Estimates for ideal, clean interfaces

compound, functional, remark, result
Pm-3m LaAlO3(110) on Pnma GdAlO3(100), ML-r2SCAN+rVV10, -, interface separation energy 3.68 J/m^2
Ce (111) in contact with MgO (001), ML-r2SCAN+rVV10, this method failed a lab check: a work of adhesion's change between two substrates, work of interfacial separation per unit area 0.95 J/m^2
half-Heusler DyNiSb (110) with a cubic NbN (100) overlayer, ML-r2SCAN+rVV10, this method failed a lab check: work of separation, interface separation energy 1.76 J/m^2
Al3Sc (111) in contact with B-terminated ReB2 (0001), ML-r2SCAN+rVV10, "this method has passed no lab check, and failed one on pairs that react", work of interfacial separation per unit area 2.51 J/m^2
orthorhombic perovskite SrNbO3 (010) with an orthorhombic ZrPtGe (100) overlayer, ML-r2SCAN+rVV10, -, interface separation energy 2.99 J/m^2
body-centered cubic Li (110) with a hexagonal Zr5Al3C (10-10) overlayer, ML-r2SCAN+rVV10, -, interface separation energy 1.74 J/m^2
cubic ZrN (100) with a hexagonal Co (0001) overlayer, ML-r2SCAN+rVV10, -, interface separation energy 2.75 J/m^2
orthorhombic Ni3B (010) with a hexagonal YGa2 (0001) overlayer, ML-r2SCAN+rVV10, -, interface separation energy 3.71 J/m^2
hexagonal Cd (0001) with a tetragonal Hf2Si (101) overlayer, ML-r2SCAN+rVV10, -, interface separation energy 2.11 J/m^2
cubic RuSe2 (100) with a cubic PdCu3 (100) overlayer, ML-r2SCAN+rVV10, this method failed a lab check: work of separation, interface separation energy 1.99 J/m^2
orthorhombic SrSnO3 (001) with a trigonal Si3N4 (10-10) overlayer, ML-r2SCAN+rVV10, -, interface separation energy 2.53 J/m^2
wurtzite CuI (11-20) with a CsCl-type YAg (100) overlayer, ML-r2SCAN+rVV10, this method failed a lab check: work of separation, interface separation energy 1.82 J/m^2
Fd-3m Ti2C(100) on Fm-3m HoS(100), ML-r2SCAN+rVV10, -, interface separation energy 1.83 J/m^2
cubic C (111) with a hexagonal TaS2 (0001) overlayer, ML-r2SCAN+rVV10, this method failed a lab check: work of separation, interface separation energy 1.38 J/m^2
R-3m LiRhO2(10-14) on Fddd SrN6(001), ML-r2SCAN+rVV10, -, interface separation energy 1.04 J/m^2
body-centered cubic Nb (110) with a monoclinic Ni3Sn4 (001) overlayer, ML-r2SCAN+rVV10, -, interface separation energy 3.22 J/m^2